Calculated results with some random noise added

Calculations on the Co interstitial in charge state 0 in cubic BN (unpaired electrons: 1) with approximate r2SCAN yield a long-range migration barrier (in all three dimensions) of 0.93 eV.